crystal; space group; theory; Abbe no.
orthorhombic SrZn2O3; Immm; ML-r2SCAN shifted to the HSE06 gap; 29.6